Calculated results with some random noise added

{"compound": "baddeleyite-type hafnium oxide", "system": "Cu–S defect pair (Cu_i–S_O)", "method": "approximate DFT-HSE06", "remark": "the host may rearrange around S_O–Cu_i(+8); S_O–Cu_i(+8) may not be converged; the host may rearrange around S_O(+6); S_O(+6) may not be converged; a level of S_O–Cu_i may be missing", "E_b (energy released on pairing) for S_O^+6 + Cu_i^+2 -> (S_O–Cu_i)^+8 [eV]": -2.21}
{"compound": "theta-alumina", "system": "H–Mg defect pair (H_i–Mg_Al)", "method": "approximate DFT-HSE06", "E_b (energy released on pairing) for Mg_Al^-1 + H_i^+1 -> (Mg_Al–H_i)^0 [eV]": 0.54}
{"compound": "monoclinic zirconia", "space_group": "P2_1/c", "system": "Y–Cl defect pair (YZr–ClO)", "method": "approximate DFT-HSE06", "E_b (energy released on pairing) for E_F at the CBM [eV]": 0.46}
{"compound": "wurtzite GaN", "space_group": "P63mc", "system": "B on Ga's site next to Fe on Ga's site", "method": "approximate DFT-HSE06", "E_b (energy released on pairing) for E_F at the CBM [eV]": 0.23}